# Neural-network predictions for known or invented materials (not simulated directly)

| crystal | functional | remark | ΔEv (first layer relative to the second layer) [eV] |
|---|---|---|---|
| junction between AlSb and AlAsSb (Sb fraction 0.9375), pseudomorphic on InAs(001) | ML-HSE06+SOC | this method failed a lab check | 0.05 |
| junction between AlAs and Al0.8125Ga0.1875As0.3125P0.6875, pseudomorphic on GaAs(001) | ML-HSE06+SOC | this method failed a lab check | 0.11 |
| junction between AlGaN (Al fraction 0.5) and In0.0625Al0.625Ga0.3125N, pseudomorphic on ZnO(10−10) | ML-HSE06+SOC | this method failed a lab check | 0.03 |
| junction between GaAsP (P fraction 0.875) and AlGaAs (Al fraction 0.1875), pseudomorphic on AlAs(001) | ML-HSE06+SOC | this method failed a lab check | -0.11 |
| junction between AlGaAs (Al fraction 0.125) and In0.1875Ga0.8125As0.9375P0.0625, pseudomorphic on GaAs(110) | ML-HSE06+SOC | this method failed a lab check | -0.14 |
| Hg0.3125Mg0.6875S/Al0.5625Ga0.4375As0.9375P0.0625 on GaAs(110) | ML-HSE06+SOC | this method failed a lab check | -1.41 |
| junction between GaAs and HgCdS (Hg fraction 0.25), pseudomorphic on GaAs(001) | ML-HSE06+SOC | this method failed a lab check | 1.06 |
| In0.6875Al0.3125As0.75P0.25/GaAs0.4375Sb0.5625 on InP(001) | ML-HSE06+SOC | this method failed a lab check | -0.68 |
| junction between MgSeTe (Te fraction 0.25) and InAlAs (In fraction 0.1875), pseudomorphic on GaSb(001) | ML-HSE06+SOC | this method failed a lab check | -1.13 |
| junction between Hg0.3125Zn0.6875S0.1875Se0.8125 and GaAsSb (Sb fraction 0.625), pseudomorphic on Si0.5Ge0.5(110) | ML-HSE06+SOC | this method failed a lab check | -1.34 |
| Zn0.6875Cd0.3125Se/AlAs0.5P0.5 on AlAs0.75P0.25(001) | ML-HSE06+SOC | this method failed a lab check | -0.10 |
| junction between GaAs0.125P0.625Sb0.25 and Al0.75Ga0.25As0.875Sb0.125, pseudomorphic on GaAs(001) | ML-HSE06+SOC | this method failed a lab check | 0.26 |
| GaSb/In0.1875Al0.8125As0.6875Sb0.3125 on InP(001) | ML-HSE06+SOC | this method failed a lab check | 0.95 |
| junction between GaSb and In0.5625Ga0.4375As0.8125Sb0.1875, pseudomorphic on InAs(001) | ML-HSE06+SOC | this method failed a lab check | 0.34 |
| junction between Zn0.0625Cd0.5625Mg0.375Te and AlSb, pseudomorphic on CdTe(001) | ML-HSE06+SOC | this method failed a lab check | -0.78 |
| junction between Zn0.4375Mg0.5625S0.6875Te0.3125 and InAlAs (In fraction 0.5), pseudomorphic on GaAs(001) | ML-HSE06+SOC | this method failed a lab check | -0.66 |